Ni$_{12}$GeSb$_{3}$ (space group #10) by ML-r2SCAN meta-GGA → room-temperature resistivity 24.7 μΩ cm
Ti$_{3}$BeB$_{4}$N (space group #38) by ML-r2SCAN meta-GGA → room-temperature resistivity 15.1 μΩ cm
MnGa12 (space group Im-3m) by ML-r2SCAN meta-GGA → room-temperature resistivity 24.6 μΩ cm
Pd$_{8}$Ge$_{2}$As (space group #12) by ML-r2SCAN meta-GGA → room-temperature resistivity 19.1 μΩ cm
Sc$_{6}$NiGa$_{5}$ (space group #65) by ML-r2SCAN meta-GGA → room-temperature resistivity 50 μΩ cm
Sc$_{6}$AuZn$_{3}$ (space group #11) by ML-r2SCAN meta-GGA → room-temperature resistivity 156 μΩ cm
Cu$_{3}$Ag$_{12}$Pd$_{2}$Rh$_{6}$W (space group #6) by ML-r2SCAN meta-GGA → room-temperature resistivity 16.4 μΩ cm
Zr$_{6}$OV (space group #155) by ML-r2SCAN meta-GGA → room-temperature resistivity 154 μΩ cm
LiTi3N4 (space group P-6m2) by ML-GGA-PBEsol → room-temperature resistivity 61 μΩ cm
AlRe$_{4}$Bi$_{3}$O$_{16}$ (space group #166) by ML-r2SCAN meta-GGA → room-temperature resistivity 44.3 μΩ cm
SrMg2Au (space group Cmcm) by ML-PBEsol + spin-orbit coupling → room-temperature resistivity 20.6 μΩ cm
NiMoTe4 (space group P63/mmc) by ML-r2SCAN meta-GGA → room-temperature resistivity 108 μΩ cm
Yb$_{2}$RuB$_{6}$ (space group #55) by ML-r2SCAN meta-GGA → room-temperature resistivity 51 μΩ cm
GeP (space group #194) by ML-r2SCAN meta-GGA → room-temperature resistivity 36.1 μΩ cm
Au$_{3}$TiTe$_{4}$ (space group #164) by ML-r2SCAN meta-GGA → room-temperature resistivity 140 μΩ cm
Ag2IrGa (space group P21/m) by ML-r2SCAN meta-GGA → room-temperature resistivity 10.1 μΩ cm